Calculated results with some random noise added

compound	space group	system	functional	remark	result
ferroelectric orthorhombic HfO2	-	W on Hf's site	approximate HSE06	-	ε(+2/+1) referenced to the valence band edge 2.99 eV
3C-SiC	-	O_C-P_Si pair	approximate HSE06	-	charge-conserving binding energy for O_C(+1) + P_Si(+1) → O_C–P_Si(+2) 0.18 eV
HfZrO4	Pc	La substituting for Zr with a single Y atom replacing Zr as its nearest neighbour, an ordered alloy	approximate HSE06	the host may rearrange around La_Zr–Y_Zr(+2); the host may rearrange around La_Zr–Y_Zr(+1)	ε(+2/+1) above the valence band maximum 0.39 eV
Si	Fd-3m	Zr on interstitial sites with charge 0, diamond-cubic, unpaired electrons: 2	approximate r2SCAN	At the lowest form or the saddle a carrier is only weakly bound, and spreads over much of the supercell	migration enthalpy (in all three dimensions) 3.05 eV